Estimates, from a fitted model

compound | ML-estimated volume per atom [Å³]
Cs7CoIn3As5, 37
BaHfSn2O7 [C2], 13.7
SbSe [C2/c], 28
CaOSb, 21
PrGe5O8, 14.6
CdY2Si3O10, 12.5
SrTi(SiO3)3, 12.7
Ca2Cd2SiS6, 23
Na3BiO3, 15.9
Na2Yb2Bi2TeO10, 13.8
K4La3YF16, 15.5
La0.8Gd1.2SeO2, 19.0
Ca2ScReO6, 12.0
SbCl3O6, 18.7
KAs4BrN6 [P6/mmm], 17.1
TiFe0.25P0.08S1.92, 17.6